CaV$_4$O$_8$ in Cm was studied in ML-DFT-r2SCAN, where its enthalpy of formation equals -2.74 eV per atom. non-crystalline Ni$_{58}$Fe$_{36}$Al$_6$ was studied in ML-DFT-r2SCAN (remark: a learned potential made the glass), where its formation energy per atom equals -0.02 eV per atom.